Surrogate-model predictions

ML-predicted r²SCAN+rVV10 gives a rhombohedral Sb(0001)/rhombohedral RbHoO2(10-14) stack (remark: this method failed a lab check: work of separation) an interface separation energy of 0.34 J m-2.
ML-predicted r²SCAN+rVV10 gives a C49 ZrSi2(010)/cubic SrMg(100) stack an interface separation energy of 2.45 J m-2.
ML-predicted r²SCAN+rVV10 predicts that SiC(10−10) (4H type) with a Hf(0001) overlayer (remark: this method failed its lab check) has a work of interfacial separation per unit area of 4.21 J m-2.
ML-predicted r²SCAN+rVV10 gives a trigonal Sm2O2Se(01-11)/rhombohedral KLuS2(10-11) stack an interface separation energy of 0.58 J m-2.
ML-predicted r²SCAN+rVV10 gives an orthorhombic CuSe2(001)/anti-ThCr2Si2-type Gd2BiO2(001) stack an interface separation energy of 3.11 J m-2.
ML-predicted r²SCAN+rVV10 predicts that I4/m Ta4N5(100) on P63/mmc Ta2GaC(0001) has an interface separation energy of 3.81 J m-2.
ML-predicted r²SCAN+rVV10 predicts that Fm-3m BaS(100) on P63mc BeO(11-20) has an interface separation energy of 0.59 J m-2.
ML-predicted r²SCAN+rVV10 gives an orthorhombic Nb2B3(010)/cubic CdTe(100) stack (remark: this method failed a lab check: work of separation) an interface separation energy of 2.07 J m-2.
ML-predicted r²SCAN+rVV10 predicts that Fm-3m PbTe(100) on I23 Bi12GeO20(100) has an interface separation energy of 0.53 J m-2.
ML-predicted r²SCAN+rVV10 predicts that a hexagonal Sc5Ge3(0001)/monoclinic TiO(001) stack has an interface separation energy of 2.53 J m-2.
ML-predicted r²SCAN+rVV10 gives a cubic CoSi2(110)/tetragonal CdZnTe2(100) [zincblende (110)] stack (remark: this method failed a lab check: work of separation) an interface separation energy of 1.03 J m-2.
ML-predicted r²SCAN+rVV10 gives a tetragonal MoO2(100)/hexagonal Tc(0001) stack an interface separation energy of 3.28 J m-2.
ML-predicted r²SCAN+rVV10 predicts that a cubic Ti2C(111)/cubic InAs(110) stack (remark: this method failed a lab check: work of separation) has an interface separation energy of 2.81 J m-2.
ML-predicted r²SCAN+rVV10 predicts that a cubic RuAl(100)/cubic LaRh2(110) stack has an interface separation energy of 4.29 J m-2.
ML-predicted r²SCAN+rVV10 gives a cubic La(111)/rhombohedral AlF3(10-11) stack (remark: this method failed a lab check: work of separation) an interface separation energy of 1.32 J m-2.